## CoTeO4 (Pnna, orthorhombic)
ML-r²SCANh results
high-frequency relative permittivity: 4.39

## LaGeS3 (P2_1/c, monoclinic)
ML-r²SCAN results
high-frequency relative permittivity: 6.29

## AuBr (gold monobromide) (I4_1/amd, tetragonal)
ML-HSE06 results
high-frequency relative permittivity: 5.15

## K3V5O14 (potassium pentavanadate) (P4/mbm, tetragonal)
ML-r²SCAN+U results
high-frequency relative permittivity: 3.53